Estimated by a model fitted to DFT

{"formula": "alpha-Al2O3", "sg": "R-3c", "case": "Cl on O's site next to Sn on Al's site", "xc": "ML-HSE06", "energy gain upon Cl_O(+1) + Sn_Al(+1) → Cl_O–Sn_Al(+2) [eV]": -0.41}
{"formula": "zinc-blende ZnS", "case": "diffusing Ge interstitials in charge state +2", "xc": "surrogate r2SCAN", "long-range migration barrier [eV]": 1.01}
{"formula": "SiC", "sg": "P63mc", "case": "O_Si with a neighbouring V_Si [-1], 4H", "xc": "ML-HSE06", "migration barrier [eV]": 5.76}
{"formula": "BN", "sg": "F-43m", "case": "complex of a C_B substitution and a Mg atom occupying a B site", "xc": "surrogate HSE06", "remark": "shallow levels aren't counted", "transition level above valence band (0/-2) [eV]": 5.55}
{"formula": "β-Ga2O3", "case": "F in place of one O atom next to Re on the Ga site", "xc": "ML-estimated HSE06", "remark": "shallow levels aren't counted", "transition level above valence band (+3/+2) [eV]": 2.02}
{"formula": "Sc2O3", "sg": "Ia-3", "case": "interstitial Zr diffusion, bixbyite, charge +2", "xc": "ML-predicted HSE06", "migration barrier [eV]": 2.14}
{"formula": "monoclinic ZrO2", "case": "Si in place of one Zr atom beside substitutional In on the Zr sublattice", "xc": "ML-HSE06", "pair binding energy for a Fermi level at the host's own trapped hole's level [eV]": 0.48}
{"formula": "rutile SnO2", "case": "Fe substituting for Sn next to N replacing an O atom", "xc": "ML-predicted HSE06", "association energy for Fe_Sn(+1) + N_O(+2) → Fe_Sn–N_O(+3) [eV]": 0.97}
{"formula": "α-quartz SiO2", "case": "nearest-neighbour configuration of N occupying one O site and P on the O sublattice", "xc": "surrogate HSE06", "remark": "shallow levels aren't counted", "transition level above valence band (0/-2) [eV]": 5.42}
{"formula": "cubic In2O3", "case": "chlorine at an oxygen site beside carbon on the oxygen site", "xc": "surrogate HSE06", "remark": "shallow levels aren't counted", "position of the +5/+3 level above the VBM [eV]": 1.88}
{"formula": "rock-salt MgO", "case": "C-on-Mg substitution as a nearest neighbour of the Be_Mg substitutional defect", "xc": "ML-predicted HSE06", "remark": "shallow levels aren't counted", "ε(-2/-3) above the valence band maximum [eV]": 5.97}
{"formula": "TiO2", "case": "Fe on interstitial sites, q = 0, anatase", "xc": "ML-estimated r2SCAN", "diffusion barrier [eV]": 0.84}
{"formula": "diamond", "case": "Ag_C-K_i complex", "xc": "surrogate HSE06", "binding energy for Ag_C(-2) + K_i(+1) → Ag_C–K_i(-1) [eV]": 3.72}
{"formula": "polar orthorhombic HfO2", "case": "one Cu atom in an interstitial position with the Al_Hf substitutional defect as its nearest neighbour", "xc": "surrogate HSE06", "stabilization energy of the pair in Al_Hf(0) + Cu_i(+2) → Al_Hf–Cu_i(+2) [eV]": 1.19}
{"formula": "wurtzite AlN", "sg": "P63mc", "case": "Zn on Al's site next to interstitial Co", "xc": "estimated HSE06", "binding energy (positive if they attract) (Zn_Al(-1) + Co_i(0) → Zn_Al–Co_i(-1)) [eV]": 0.38}
{"formula": "ZrSiO4", "case": "Pt_i^+2, zircon-type", "xc": "estimated HSE06", "diffusion barrier [eV]": 1.14}
{"formula": "HfSiO4", "sg": "I41/amd", "case": "Al in place of one Si atom paired with Mg on the Si site", "xc": "ML-predicted HSE06", "binding energy (attraction positive) for Al_Si(0) + Mg_Si(+1) → Al_Si–Mg_Si(+1) [eV]": 0.77}
{"formula": "InGaZnO4", "sg": "P2/m", "case": "Mg_Ga-Co_i pair, an ordered alloy", "xc": "ML-HSE06", "complex binding energy for total charge +2 [eV]": 1.22}
{"formula": "LaAlO3", "sg": "R-3c", "case": "Mn migration by the interstitial mechanism, rhombohedral, charge +3", "xc": "ML-r2SCAN", "diffusion barrier [eV]": 1.51}
{"formula": "HfZrO4", "sg": "Pc", "case": "single Ta atom replacing Hf and As occupying one Hf site side by side, an ordered alloy", "xc": "ML-predicted HSE06", "binding energy associated with As_Hf(-3) + Ta_Hf(-1) → As_Hf–Ta_Hf(-4) [eV]": 0.05}
{"formula": "zinc-blende GaAs", "sg": "F-43m", "case": "cadmium at a gallium site paired with silicon at an arsenic site", "xc": "estimated HSE06", "binding energy (positive if they attract) (Fermi level at mid-gap) [eV]": -0.58}
{"formula": "fluorite CaF2", "case": "interstitial La atom [+3]", "xc": "ML-estimated r2SCAN", "rate-limiting migration barrier [eV]": 3.08}
{"formula": "bixbyite Y2O3", "case": "Lu_Y substitutional defect immediately neighbouring a single Mn interstitial", "xc": "surrogate HSE06", "binding energy of the neutral pair [eV]": 0.13}
{"formula": "β-Si3N4", "case": "complex of yttrium at a silicon site and a vacant silicon site", "xc": "estimated HSE06", "energy lowering upon pairing, Y_Si(0) + v_Si(0) → Y_Si–v_Si(0) [eV]": 2.53}